Wherever a method is named below, the value is a machine-learned estimate of what it would give, not a calculation or measurement. Some random noise has been added.

When Sn(100) bonded to C-ended WC(0001) (tungsten carbide structure) with S at 1.10 monolayer coverage in between (remark: not checked against measurements) is treated with ML-r²SCAN, the impurity-modified work of separation is 0.3 J m-2.
Note that the ML-r²SCAN impurity-modified work of separation for the Ta(110)/HfO2(001) (baddeleyite structure) interface with S at an areal density of 5.1 nm^-2 (remark: not checked against measurements) is 0.6 J m-2.
At the ML-r2SCAN+rVV10 level, the relaxed work of separation (impurity left on the energetically preferred surface) for TiN(001) bonded to NiGe(210) (MnP structure) with Ti at a coverage of 0.50 ML in between (remark: this method has passed no lab check, and failed one on pairs that react) is 3.09 J m-2.
Checked the ML-r²SCAN relaxed interfacial work of separation for Au(111) on WO3(001) (monoclinic tungsten trioxide structure) with H at a coverage of 0.67 ML trapped beneath the film (remark: not checked against measurements) and got 0.00 J m-2.
Based on ML-r2SCAN+rVV10, the work of separation for the TiAl(101)/Pd-ended PdCoO2(0001) (delafossite structure) stack with C at an areal density of 11.7 nm^-2 between the layers (remark: this method has passed no lab check, and failed one on pairs that react) is estimated at about 3.72 J m-2.
Estimated interfacial work of separation (both surfaces relaxed, impurity retained by the one that binds it more strongly) for an overlayer of Ag(001) on ZrO2(001) (tetragonal zirconia structure) with 6.2 Ti atoms per square nanometre at the buried interface (remark: this method failed a lab check: a work of adhesion's change between two substrates) (ML-r2SCAN+rVV10): about 2.39 J m-2.
ML-r²SCAN | the Ni(111)/Si3N4(0001) (β-silicon nitride structure) boundary decorated with O at a dose of 1.2e15 cm^-2 (remark: not checked against measurements) | interfacial work of separation (both surfaces relaxed, impurity retained by the one that binds it more strongly) | 1.28 J m-2
Going by ML-r2SCAN+rVV10, the work of separation (relaxed, with the impurity staying on whichever surface gives the lower energy) for Sb(0001)/Ni2Si(100) (Co2Si structure) with 10.8 H atoms per square nanometre between film and substrate (remark: this method has passed no lab check, and failed one on pairs that react) should be 0.7 J m-2.
If ML-r2SCAN+rVV10 is used for Ag(001) on WSi2(001) (molybdenum disilicide structure) with B at an areal density of 2.2 nm^-2 where the two meet (remark: this method has passed no lab check, and failed one on pairs that react), the resulting interfacial work of separation is about 2.3 J m-2.
ML-r²SCAN | Cr(110)/Pd2Si(11-21) (Fe2P structure) with Cr at 0.19 monolayer coverage between film and substrate (remark: not checked against measurements) | relaxed work of separation (cost per unit area of detaching the film, with the impurity on the more favourable face) | 3.4 J m-2
As for an interface holding H at an areal density of 4.4 nm^-2 between Pb(001) and NiSi(111) (MnP structure) (remark: this method has passed no lab check, and failed one on pairs that react), the work of adhesion (energy per area to part the interface into relaxed surfaces, leaving the impurity where the energy is lower) with ML-r2SCAN+rVV10 comes out at 1.3 J m-2.
At the ML-r²SCAN level, the work of separation (relaxed, with the impurity staying on whichever surface gives the lower energy) for the Ag(111)/Pd2Si(11-21) (Fe2P structure) interface with C at an areal density of 4.7 nm^-2 (remark: not checked against measurements) is 1.16 J m-2.
Here the relaxed separation work for Pd(111) bonded to ZnO(11-20) (wurtzite structure) with Cl impurities at 4.6e14 cm⁻² in between (remark: not checked against measurements) is given by ML-r²SCAN as 0.1 J m-2.
Applied to LaPO4(001) (monazite structure) covered first with B at a dose of 8.7e14 cm^-2 and then with Ir(111) (remark: this method failed a lab check: a work of adhesion's change between two substrates), ML-r2SCAN+rVV10 gives the relaxed interfacial work of separation as 1.0 J m-2.
When the Cu(111)/Ti-ended Ti2SC(0001) (211 MAX structure) junction incorporating C at a dose of 1.3e15 cm^-2 (remark: this method has passed no lab check, and failed one on pairs that react) is treated with ML-r2SCAN+rVV10, the relaxed separation work (lower of the values for leaving the impurity on the film or on the substrate) is 1.77 J m-2.
Method: ML-r2SCAN+rVV10; property: interfacial work of separation (both surfaces relaxed, impurity retained by the one that binds it more strongly); structure: NiAl(110) on Li2O(110) (antifluorite structure) with 1.1e15 Cl atoms per square centimetre where the two meet (remark: this method failed a lab check: a work of adhesion's change between two substrates); value: 0.4 J m-2.
The entry for W-ended WC(0001) (tungsten carbide structure) coated with Sn(100), with 10.8 atoms/nm² of N at the boundary (remark: not checked against measurements) records the ML-r²SCAN relaxed work of separation as about 1.3 J m-2.
